ML estimates for materials that may not exist (not first-principles results).

ML-r²SCAN+rVV10 run on P6/mmm NbAu2(11-20) on Fm-3m LiF(100) (remark: this method failed a lab check) finished: work of separation = 0.54 J m-2
ML-r²SCAN+rVV10 run on film of P4/nmm AgLaOS (001) on I4/mmm BaO2 (001) (remark: this method failed a lab check) finished: work of separation = 0.75 J m-2
ML-r²SCAN+rVV10 run on film of I4/mcm Ta2Si (112) on I4/mmm SrO2 (001) (remark: this method failed a lab check) finished: work of separation = 6.31 J m-2
ML-r²SCAN+rVV10 run on Pm-3m TmMg(100) on Pnma YScO3(001) (remark: this method failed a lab check) finished: work of separation = 2.05 J m-2
ML-r²SCAN+rVV10 run on film of Fm-3m Ag (110) on Fd-3m Co3O4 (110) (remark: this method failed a lab check) finished: work of separation = 1.44 J m-2
ML-r²SCAN+rVV10 run on film of Fm-3m SrF2 (110) on P21/c Co2Al9 (101) (remark: this method failed a lab check) finished: work of separation = 0.95 J m-2
ML-r²SCAN+rVV10 run on F-43m ScNiSb(110) on I41/a SrAu2O4(100) (remark: this method failed a lab check) finished: work of separation = 3.84 J m-2
ML-r²SCAN+rVV10 run on P-3m1 TiSe2(0001) on Fm-3m Al(100) (remark: this method failed a lab check) finished: work of separation = 0.72 J m-2